Estimated by a model fitted to DFT

Fe3Al2Si4 (010) (Cmcm) grown on DyH2 (110) (Fm-3m) by ML-r2SCAN+rVV10 => ideal work of separation 2.33 J/m²
PdHg (101) (P4/mmm) grown on LaCuOS (101) (P4/nmm) by ML-r2SCAN+rVV10 (remark: this method failed a lab check: work of separation) => ideal work of separation 0.92 J/m²